Learned estimates of DFT results for materials that may not exist (not simulated directly)

ML-r2SCAN+rVV10 run on Si0.66Y0.24Al0.1O1.35N0.32 glass (remark: a learned potential made the glass) finished: formation energy per atom (E_form) = -2.8 eV atom⁻¹
ML-DFT-r2SCAN run on Ta76Ti13B11 glass (at.%) (remark: a learned potential made the glass) finished: formation energy per atom (E_form) = 0.0 eV atom⁻¹
ML-r2SCAN+rVV10 run on Al63Ni9N28 glass (at.%, 2.537 g/cc) (remark: a learned potential made the glass) finished: formation energy per atom (E_form) = -0.7 eV atom⁻¹
ML-r2SCAN+rVV10 run on SnO2–ZnO–GeO2–In2O3 glass (55.1 mol% SnO2, 26.5 mol% ZnO, 16.3 mol% GeO2, 2 mol% In2O3) (remark: a learned potential made the glass) finished: formation energy per atom (E_form) = -1.7 eV atom⁻¹
ML-DFT-r2SCAN run on Fe83Ga11C6 glass (at.%) (remark: a learned potential made the glass) finished: formation energy per atom (E_form) = 0.1 eV atom⁻¹
ML-r2SCAN+rVV10 run on amorphous As62Ge13Se25 (remark: a learned potential made the glass) finished: formation energy per atom (E_form) = 0.0 eV atom⁻¹
ML-r2SCAN+rVV10 run on WO3–MgO–ZrO2 glass (56 mol% WO3, 26 mol% MgO, 18 mol% ZrO2) (remark: a learned potential made the glass) finished: formation energy per atom (E_form) = -2.6 eV atom⁻¹
ML-r2SCAN+rVV10 run on MgO–Y2O3 glass (70.1 mol% MgO, 29.9 mol% Y2O3) (remark: a learned potential made the glass) finished: formation energy per atom (E_form) = -3.3 eV atom⁻¹
ML-r2SCAN+rVV10 run on Nb2O5–La2O3–HfO2 glass (38.2 mol% Nb2O5, 24.4 mol% La2O3, 37.4 mol% HfO2) (remark: a learned potential made the glass) finished: formation energy per atom (E_form) = -3.4 eV atom⁻¹
ML-DFT-r2SCAN run on Hf39Ni38B5P18 glass (at.%) (remark: a learned potential made the glass) finished: formation energy per atom (E_form) = -0.7 eV atom⁻¹
ML-r2SCAN+rVV10 run on amorphous Si91N9 oxynitride with 28% N (remark: a learned potential made the glass) finished: formation energy per atom (E_form) = -2.3 eV atom⁻¹
ML-DFT-r2SCAN run on Ti60Ca32Co8 glass (at.%) (remark: a learned potential made the glass) finished: formation energy per atom (E_form) = 0.2 eV atom⁻¹
ML-r2SCAN+rVV10 run on amorphous B55Al26Ge12P7 oxide (remark: a learned potential made the glass) finished: formation energy per atom (E_form) = -2.6 eV atom⁻¹
ML-r2SCAN+rVV10 run on amorphous Zn75Si16W5Ge4 oxide (remark: a learned potential made the glass) finished: formation energy per atom (E_form) = -1.9 eV atom⁻¹
ML-r2SCAN+rVV10 run on Zr52O16H32 glass (at.%, 1.844 g/cc) (remark: a learned potential made the glass) finished: formation energy per atom (E_form) = -1.2 eV atom⁻¹
ML-r2SCAN+rVV10 run on In39Sn13Se48 glass (at.%) (remark: a learned potential made the glass) finished: formation energy per atom (E_form) = -0.4 eV atom⁻¹
ML-r2SCAN+rVV10 run on Ge55As23Sb22 glass (at.%) (remark: a learned potential made the glass) finished: formation energy per atom (E_form) = 0.1 eV atom⁻¹
ML-r2SCAN+rVV10 run on Ge38Si38Te24 glass (at.%) (remark: a learned potential made the glass) finished: formation energy per atom (E_form) = 0.1 eV atom⁻¹
ML-r2SCAN+rVV10 run on La2O3–ZrO2 glass (43.9 mol% La2O3, 56.1 mol% ZrO2) (remark: a learned potential made the glass) finished: formation energy per atom (E_form) = -3.7 eV atom⁻¹
ML-r2SCAN+rVV10 run on Se75Zn25 glass (remark: a learned potential made the glass) finished: formation energy per atom (E_form) = -0.2 eV atom⁻¹
ML-DFT-r2SCAN run on W59Hf24N17 glass (at.%) (remark: a learned potential made the glass) finished: formation energy per atom (E_form) = -0.1 eV atom⁻¹
ML-r2SCAN+rVV10 run on amorphous Zn71Ga16Hf13 oxide (remark: a learned potential made the glass) finished: formation energy per atom (E_form) = -2.0 eV atom⁻¹
ML-r2SCAN+rVV10 run on amorphous Mg71Zr15Ti14 oxide (remark: a learned potential made the glass) finished: formation energy per atom (E_form) = -3.1 eV atom⁻¹
ML-r2SCAN+rVV10 run on HfO2–Al2O3–SiO2 glass (64.5 mol% HfO2, 31.6 mol% Al2O3, 3.9 mol% SiO2) (remark: a learned potential made the glass) finished: formation energy per atom (E_form) = -3.5 eV atom⁻¹
ML-r2SCAN+rVV10 run on Ta2O5–Ga2O3 glass (95 mol% Ta2O5, 5 mol% Ga2O3) (remark: a learned potential made the glass) finished: formation energy per atom (E_form) = -3.0 eV atom⁻¹
ML-r2SCAN+rVV10 run on amorphous Al53Ta34Cu13 oxynitride with 28% N (remark: a learned potential made the glass) finished: formation energy per atom (E_form) = -2.4 eV atom⁻¹
ML-r2SCAN+rVV10 run on Ge8As11Sb13Se68 glass (at.%) (remark: a learned potential made the glass) finished: formation energy per atom (E_form) = -0.1 eV atom⁻¹
ML-r2SCAN+rVV10 run on amorphous Sb59Se26Nb15 (remark: a learned potential made the glass) finished: formation energy per atom (E_form) = -0.1 eV atom⁻¹
ML-r2SCAN+rVV10 run on amorphous Sb23Zr33Te20Se24 (remark: a learned potential made the glass) finished: formation energy per atom (E_form) = -0.7 eV atom⁻¹
ML-r2SCAN+rVV10 run on amorphous Si52As32In16 oxide (remark: a learned potential made the glass) finished: formation energy per atom (E_form) = -2.3 eV atom⁻¹
ML-DFT-r2SCAN run on Ni79Ta10Al4P7 glass (at.%) (remark: a learned potential made the glass) finished: formation energy per atom (E_form) = -0.2 eV atom⁻¹
ML-r2SCAN+rVV10 run on Sn13S87 glass (at.%) (remark: a learned potential made the glass) finished: formation energy per atom (E_form) = 0.0 eV atom⁻¹